Machine-learning estimates, not calculations

zinc-blende GaAs (F-43m), O atom occupying an As site next to substitutional P on the Ga sublattice by ML-predicted HSE06 => neutral complex dissociation energy 1.55 eV
zinc-blende SiGe (F-43m), nickel atom at an interstitial site paired with interstitial silicon, an ordered alloy by surrogate HSE06 (remark: shallow levels aren't counted) => +2/+1 ionization level above the VBM 0.4 eV
anatase TiO2, As on Ti's site next to Be on Ti's site by ML-HSE06 (remark: shallow levels aren't counted) => transition level below conduction band (-1/-3) 0.17 eV
wurtzite AlN (P63mc), complex of a scandium atom occupying an aluminum site and a manganese interstitial by surrogate HSE06 (remark: shallow levels aren't counted) => transition level above valence band (0/-1) 5.35 eV
antiferrodistortive SrTiO3, complex of substitutional W on the Sr sublattice and a Li atom at an interstitial site by ML-HSE06 => binding energy when E_F lies at the conduction band's bottom 0.33 eV
HfZrO4 (Pc), Si occupying one O site in the first coordination shell of Ge at a site normally held by Hf, an ordered alloy by ML-estimated HSE06 (remark: shallow levels aren't counted) => (+4/+2) level measured from the valence band maximum 2.78 eV
bixbyite Y2O3, Ca on Y's site next to W on Y's site by surrogate HSE06 => binding energy (attraction positive) for Ca_Y(-1) + W_Y(+1) → Ca_Y–W_Y(0) 0.42 eV
CuAu-I ordered InGaAs2 (P-4m2), complex of the arsenic vacancy and an indium vacancy, an ordered alloy by surrogate HSE06 => binding energy of the -2 complex 1.45 eV
baddeleyite (ZrO2), interstitial F next to interstitial N by estimated HSE06 (remark: shallow levels aren't counted) => thermodynamic charge transition level (+2/+1) from the valence band 1.46 eV
tungstenite (WS2) (P63/mmc), nearest-neighbour configuration of N at a site normally held by S and Sr on the W sublattice by ML-estimated HSE06 => pair binding energy (N_S(-1) + Sr_W(-1) → N_S–Sr_W(-2)) 0.25 eV
Cu2O (Pn-3m), nearest-neighbour pair of interstitial Na and interstitial Fe by estimated HSE06 => association energy for Fe_i(+1) + Na_i(+1) → Fe_i–Na_i(+2) -0.44 eV
θ-Al2O3, N_i interstitial beside an extra, interstitial K atom by ML-estimated HSE06 => energy released by the reaction K_i(+1) + N_i(+1) → K_i–N_i(+2) -0.34 eV
polar orthorhombic HfO2, nearest-neighbor pair of a titanium atom occupying a hafnium site and a lithium atom occupying a hafnium site by surrogate HSE06 (remark: shallow levels aren't counted) => -3/-4 level relative to the VBM 4.42 eV
silicon, B_Si-N_i complex by surrogate HSE06 => binding energy (positive if they attract) (Fermi level at mid-gap) 1.16 eV
HfSiO4 (I41/amd), La on Hf's site next to Na on Si's site by ML-predicted HSE06 => defect-pair binding energy for La_Hf(-1) + Na_Si(-1) → La_Hf–Na_Si(-2) 0.21 eV
β-Si3N4 (P63/m), O on N's site next to interstitial vanadium (V, which isn't a vacancy) by ML-predicted HSE06 => E_b for (O_N–vanadiumᵢ)²⁺ formed from O_N⁺ + vanadiumᵢ⁺ (positive means attraction) -0.64 eV
cubic Sc2O3 (Ia-3), P in place of one Sc atom next to Si replacing a Sc atom by ML-estimated HSE06 (remark: shallow levels aren't counted) => ε(+3/+1) − E_V 3.67 eV
periclase (MgO), indium in place of one magnesium atom next to a V_O vacancy by ML-predicted HSE06 => charge-conserving binding energy for In_Mg(0) + v_O(0) → In_Mg–v_O(0) 1.44 eV
zircon, ZrSiO4, nearest-neighbor pair of Mo at a Si site and Ge substituting for Si by ML-HSE06 => charge-neutral pair binding energy 0.06 eV
zinc-blende ZnTe, Ta replacing a Zn atom beside Cl on the Te site by surrogate HSE06 (remark: shallow levels aren't counted) => thermodynamic 0/-1 level above the valence band 1.98 eV
h-BN (P63/mmc), Fe on B's site next to O on N's site by surrogate HSE06 => charge-conserving binding energy for Fe_B(-1) + O_N(0) → Fe_B–O_N(-1) 2.43 eV
wurtzite GaN, nearest-neighbour pair of one Hf atom in place of a host Ga atom and Cu at an interstitial site by estimated HSE06 => neutral-state association energy 1.18 eV
rutile SnO2 (P42/mnm), substitutional F on the O site next to Si substituting for O by estimated HSE06 => binding energy (positive if they attract) (F_O(+1) + Si_O(+2) → F_O–Si_O(+3)) -0.23 eV
wurtzite BeO, F_i interstitial beside substitutional Ge on the Be sublattice by surrogate HSE06 => neutral binding energy 3.72 eV